Estimated by a model fitted to DFT

tetragonal ZrO2, mobile interstitial S, q = -2 by estimated HSE06 => kinetic barrier to long-range diffusion 1.39 eV